# Output of a DFT surrogate

We ran ML-r²SCAN, from the Fermi surface on Ca5LaMg2N3 (C2/m) and found that its average plasma frequency ω_p is 2.51 eV. We ran ML-r²SCAN+U+rVV10 on monoclinic VF3 (C2/m) and found that its shear modulus μ is 29.9 GPa.